AlN (10$\bar{1}$0) with a FeB$_4$ overlayer
functional: ML-r²SCAN
specific interface energy γ$_i$: 2.56 J m-2